{"compound": "VAu2 on top of ZnO(0001)", "method": "ML-r2SCAN with HSE06 band edges", "remark": "this method failed a lab check", "electron barrier [eV]": -0.59}
{"compound": "GdSi on top of diamond(001)", "method": "ML-r2SCAN with HSE06 band edges", "remark": "this method failed a lab check; 4f levels left out", "electron barrier [eV]": 4.26}